Estimated by a model fitted to DFT

Within ML-predicted r2SCAN+rVV10, tetragonal Pt3Ge(101) with a cubic ZrIr3(100) overlayer is found to have a work of separation of 4.65 J/m².

Within ML-predicted r2SCAN+rVV10, cubic ZnTe(110) with a trigonal CaMg2Sb2(10-11) overlayer is found to have a work of separation of 0.32 J/m².

Within ML-predicted r2SCAN+rVV10, cubic Nb3Pt(110) with an AlB2-type ThNi2(10-10) overlayer is found to have a work of separation of 5.07 J/m².

Within ML-predicted r2SCAN+rVV10, cubic Pd3Sn(100) with an orthorhombic CuTe(001) overlayer is found to have a work of separation of 1.71 J/m².